- CoGa3(AlO3)4 (R-3): ML-HSE06 hybrid DFT predicted band gap 4.79 eV
- Si₁₂ZrW₂O₃₂ (C2): ML-DD-r²SCANH with spin-orbit coupling predicted band gap 7.18 eV
- MgCdTe₂ (I4̄2d): ML-G0W0 with spin-orbit coupling predicted band gap 2.74 eV
- SrSb₂O₆ (Fm3̄m): ML-HSE06 hybrid DFT predicted band gap 2.71 eV
- La2O2(CN2) (P-3m1): ML-HSE06 hybrid DFT predicted band gap 5.04 eV
- SrCaLaBiO6 (P21): ML-HSE06 hybrid DFT predicted band gap 4.00 eV
- Tl4TeO4 (P42/n): ML-DD-r²SCANH with spin-orbit coupling predicted band gap 2.23 eV
- IrZnCs₂Se₄ (I4̄2m): ML-HSE06+D3 predicted band gap 0.85 eV
- Rb3SbS4 (Pmn21): ML-DD-RSH-CAM with spin-orbit coupling predicted band gap 4.67 eV
- CuYSrTe₂Se (Cmcm): ML-HSE06 hybrid DFT predicted band gap 1.28 eV
- CrGaO₃ (R3c): ML-HSE06 hybrid DFT predicted band gap 4.49 eV
- PtPdNaO₄ (Imma): ML-HSE06 hybrid DFT predicted band gap 1.96 eV
- C₁₁H₁₇NO₂ (P2₁): ML-HSE06 hybrid DFT predicted band gap 5.40 eV
- TaBiS₂ (P6₃/mmc): ML-HSE06 hybrid DFT predicted band gap 0.00 eV
- N₂Li₈IrF₅ (I4/mmm): ML-HSE06 hybrid DFT predicted band gap 1.92 eV
- FeMgSrH₆ (P1̄): ML-HSE06 hybrid DFT predicted band gap 3.64 eV
- FeCd₃I₂Cl (Pm): ML-HSE06 hybrid DFT predicted band gap 0.50 eV
- CoP (Im3̄m): ML-HSE06 hybrid DFT predicted band gap 0.00 eV
- Cs2Tl2V2MoO12 (Cc): ML-G0W0 with spin-orbit coupling predicted band gap 3.99 eV
- FrKS (P4/nmm): ML-HSE06 hybrid DFT predicted band gap 2.88 eV
- Ba₉Nb₂OHfN₁₀ (P1̄): ML-HSE06 hybrid DFT predicted band gap 2.57 eV
- H3P7O9 (P-1): ML-HSE06 hybrid DFT predicted band gap 4.90 eV
- As₂TeSe₂ (C2/m): ML-G0W0 with spin-orbit coupling predicted band gap 0.91 eV
- CdK₂CsH₅ (I4/mcm): ML-HSE06 hybrid DFT predicted band gap 3.93 eV